According to an ML model of a learned potential, amorphous Si73Al16Y6Sr5 oxynitride with 21% N has a ρ of 2.8 g/cm3.
According to an ML model of a learned potential, Se$_{0.71}$Ga$_{0.17}$Al$_{0.12}$ glass has a ρ of 4.2 g/cm3.
According to an ML model of a learned potential, Se$_{0.57}$Bi$_{0.43}$ glass has a ρ of 5.4 g/cm3.
At the ML model of a learned potential level, Ta$_{0.51}$Si$_{0.38}$Sc$_{0.11}$O$_{2.2}$ glass shows a ρ of 4.9 g/cm3.
At the ML model of a learned potential level, amorphous Si44Al34Sr22 oxide shows a ρ of 3.0 g/cm3.
According to an ML model of a learned potential, Te$_{0.47}$Se$_{0.34}$Sb$_{0.19}$ glass has a ρ of 5.5 g/cm3.
At the ML model of a learned potential level, aluminum silicon oxynitride glass (Si/(Al+Si) = 0.49, N/(N+O) = 0.13) shows a ρ of 2.6 g/cm3.
According to an ML model of a learned potential, amorphous Mg75Al21Sc4 oxide has a ρ of 3.0 g/cm3.